Learned estimates of DFT results for possibly hypothetical materials (not calculations).

Calculations on Lu3HfIn5P2O19 in P-1 with ML-HSE06 yield a birefringence of 0.050.

With ML-HSE06, we obtain for BaBiRuO6 in P312 a birefringence of 0.617.

Calculations on CsK2CdTcGeO8 in I-4 with ML-r²SCAN, of the electrons alone, at long wavelengths yield a birefringence of 0.026.

Calculations on Fr2NaAs in P63/mmc with ML-HSE06 yield a birefringence of 0.175.

With ML-HSE06, we obtain for Ba7Mn4O15 in P21/c a birefringence of 0.122.

With ML-HSE06, we obtain for Cs2Li(NH2)3 in P42/m a birefringence of 0.020.

With ML-HSE06, we obtain for Ca4Hf3O10 in I4/mmm a birefringence of 0.014.

Calculations on MgZn15Si8O40 in P1 with ML-r2SCAN yield a birefringence of 0.050.